Estimated by a model fitted to DFT

According to surrogate HSE06, the -4 state of Cd on the C site paired with a C vacancy in 4H-SiC has a diffusion barrier of 4.27 eV.